Estimated by a model fitted to DFT

cubic YAg(110) on a hexagonal AuSn(101̄1) substrate
functional: ML-r2SCAN+rVV10
ideal work of separation: 2.3 J/m2

tetragonal In(001) on a hexagonal Os(0001) substrate
functional: ML-r2SCAN+rVV10
ideal work of separation: 2.9 J/m2

Pnnm CrB4(101) on Pnma PtGe(001)
functional: ML-r2SCAN+rVV10
ideal work of separation: 2.4 J/m2

orthorhombic TiB(001) on a trigonal Sm₂O₂S(011̄1) substrate
functional: ML-r2SCAN+rVV10
remark: this method failed a lab check: work of separation
ideal work of separation: 2.1 J/m2

orthorhombic W₂C(101) on a trigonal SrZn₂As₂(0001) substrate
functional: ML-r2SCAN+rVV10
remark: this method failed a lab check: work of separation
ideal work of separation: 2.3 J/m2

hexagonal ScB₂(112̄0) on a cubic ThN(110) substrate
functional: ML-r2SCAN+rVV10
ideal work of separation: 2.3 J/m2

tetragonal LaCuOSe(101) on an orthorhombic SiS₂(100) substrate
functional: ML-r2SCAN+rVV10
ideal work of separation: 0.3 J/m2

Pbcn W2C(010) on Fdd2 PdF4(010)
functional: ML-r2SCAN+rVV10
remark: this method failed a lab check: work of separation
ideal work of separation: 5.6 J/m2

rhombohedral PtTe(0001) on a tetragonal AgInS₂(101) substrate
functional: ML-r2SCAN+rVV10
remark: this method failed a lab check: work of separation
ideal work of separation: 0.4 J/m2

tetragonal SnO₂(100) on an orthorhombic CaZrO₃(001) substrate
functional: ML-r2SCAN+rVV10
ideal work of separation: 2.4 J/m2

orthorhombic CdP₂(010) on a tetragonal Ca₄As₂O(001) substrate
functional: ML-r2SCAN+rVV10
ideal work of separation: 0.8 J/m2

I4/mcm Zr2Si(101) on I-4 BPO4(100)
functional: ML-r2SCAN+rVV10
remark: this method failed a lab check: work of separation
ideal work of separation: 0.9 J/m2